nickel metavanadate [Amm2, orthorhombic] | ML-r²SCAN+U shifted to the HSE06 gap | refractive index n in the crystallographic c direction at λ = 589 nm 2.11
CsNa2NbO4 [Imm2, orthorhombic] | ML-r²SCAN shifted to the HSE06 gap | refractive index n in the crystallographic c direction at λ = 589 nm 1.73
C9H14F2OAl [P21, monoclinic] | ML-r²SCAN+rVV10 shifted to the HSE06 gap | refractive index n in the crystallographic c direction at λ = 589 nm 1.63
TlMoOF4 [C2/m, monoclinic] | ML-r²SCAN+U+rVV10 shifted to the HSE06 gap | refractive index n in the crystallographic c direction at λ = 589 nm 2.09
K6Na3AlSb3As3 [P1, triclinic] | ML-r²SCAN+rVV10 shifted to the HSE06 gap | refractive index n in the crystallographic c direction at λ = 589 nm 3.35
AgIn(BH4)2 [P-3, trigonal] | ML-r²SCAN shifted to the HSE06 gap | refractive index n in the crystallographic c direction at λ = 589 nm 1.95
Na5BS4 [P21, monoclinic] | ML-r²SCAN shifted to the HSE06 gap | refractive index n in the crystallographic c direction at λ = 589 nm 1.92
LaTeF5 [Pnma] | ML-r²SCAN+rVV10 shifted to the HSE06 gap | refractive index n in the crystallographic c direction at λ = 589 nm 1.73